README: all listed values are machine-learned estimates of what the stated method would give and should not be cited as calculations or measurements. Some random noise has been added.

What does estimated r2SCAN meta-GGA give for the impurity-modified work of separation of indium(101)/polar orthorhombic hafnia-type zirconia(210) with magnesium at a dose of 3.4e14 cm^-2 between film and substrate (remark: not checked against measurements)? 1.0 J m⁻².
If estimated r2SCAN meta-GGA is used for Al-terminated Nb$_{2}$AlC(0001) coated with bismuth(0001), with 10.4 atoms/nm² of chlorine at the boundary (remark: not checked against measurements), the resulting interfacial work of separation (both surfaces relaxed, impurity retained by the one that binds it more strongly) is 0.31 J m⁻².
The table lists the estimated r2SCAN meta-GGA relaxed interfacial work of separation for corundum-type gallium oxide (11$\bar{2}$0) covered first with chlorine at a coverage of 1/3 ML and then with iridium(001) (remark: not checked against measurements) as 0.4 J m⁻².
For the antimony(0001)/Hf-terminated hafnium diboride (0001) interface after the addition of carbon at a dose of 9.8e14 cm^-2 (remark: not checked against measurements), we find the estimated r2SCAN meta-GGA work of separation to be about 0.78 J m⁻².
The relaxed separation work that estimated r2SCAN meta-GGA assigns to a film of lanthanum(111) on titanium nitride (001) with chromium impurities at 1.0e15 cm⁻² at the interface (remark: not checked against measurements) is 2.41 J m⁻².
